Neural-network predictions for real and hypothetical materials (not first-principles results).

[ML-DFT (r2SCAN)] ZrOF2 (space group Pca21, orthorhombic), 300 K: isotopically pure lattice thermal conductivity = 4.1 W/(m K)
[ML-r2SCAN, quasi-harmonic to first order] Ba2(SO4)2·H2O (space group P31, trigonal): mean linear thermal expansion at 300 K by r2SCAN = 16.1 10⁻⁶/K
[ML-hybrid DFT (HSE06)] ordered Hg0.75Cd0.25S (space group I-42m, tetragonal), dysprosium incorporated on the mercury sublattice (Dy_Hg) (remark: further charges may be stable; 4f levels left out): transition level above valence band (+1/0) = 0.80 eV
[ML-hybrid DFT (HSE06)] scandium iridium vanadium oxide (Sc17Ir6VO36) (space group P1, triclinic), (110) surface plane, from the bulk band edges: ionization potential = 4.85 eV
[ML-DFT (r2SCAN)] InGa3CoAg2S8 (space group I-42m): bulk modulus = 65 GPa
[ML-DFT (r2SCAN)] ordered SrGe0.5Si0.5 (space group P21/m, monoclinic), (100) surface plane: surface energy = 0.59 J/m²
[ML-DFT (r2SCAN)] gallium palladium oxide (Ga2PdO4) (space group Ama2, orthorhombic): electronic permittivity = 4.35
[ML-r2SCAN+rVV10] cerium bromide (CeBr2) (space group P63/mmc, hexagonal), 300 K: isotopically pure lattice thermal conductivity = 4.5 W/(m K)
[ML-DFT (r2SCAN)] ordered AuIn0.5Al0.5S2 (space group C2/m, monoclinic): electronic permittivity by r2SCAN = 7.55
[ML-r2SCAN and r2SCAN+rVV10] Cd4P2I3 (space group Pa-3): static permittivity = 13.6
[ML-DFT (r2SCAN)] YTiSi2Pt4 (space group Pnc2, orthorhombic): shear modulus = 68 GPa
[ML-r2SCAN+rVV10] bilayer TiSnTe (remark: this method failed a lab check): work of separation = 0.442 J/m²
[ML-DFT (r2SCAN)] Cs2Ta6WN3O10 (space group P31c, trigonal): energy of formation = -2.29 eV per atom
[ML-DFT (r2SCAN)] bismuth gallium oxide (BiGa3O3) (space group P-3m1, trigonal): energy of formation = -1.32 eV per atom
[ML-hybrid DFT (HSE06)] Na2In(PO4)(CO3) (space group P21/m, monoclinic): estimated band gap = 5.46 eV
[ML-r2SCAN+rVV10 with HSE06 band edges] Pt3Sn(111)/MgAl2O4(001): electron barrier = 3.86 eV